| Crystal | Theory | Remark | Work of separation [J/m²] |
|---|---|---|---|
| I4/mmm WSi$_2$(001)/Pnma LaYO$_3$(100) interface | ML-r2SCAN+rVV10 | this method failed a lab check | 1.97 |
| P$\bar{3}$m1 Pr$_2$O$_2$S(0001)/P4$_1$2$_1$2 TeO$_2$(101) interface | ML-r2SCAN+rVV10 | this method failed a lab check | 0.80 |
| P42/nmc ZrO2(101) on F-43m CdSe(110) | ML-r2SCAN+rVV10 | this method failed a lab check | 0.53 |
| F$\bar{4}$3m GaN(100)/Fd$\bar{3}$m La$_2$Hf$_2$O$_7$(110) interface | ML-r2SCAN+rVV10 | this method failed a lab check | 1.97 |